Estimates, from a fitted model

Table. ML-estimated high-frequency dielectric constant.
MnBi0.1Sb1.9Te4 (R-3m): 32
B0.67C0.34N0.66 (F-43m): 4.9
TmSiO3: 3.3
Sr6Ga5As9: 10
I2O7: 3.9
Eu2GeI4Cl2: 4.5
Ho2S4Ge2Se: 9
RbMn(MoO4)2: 3.5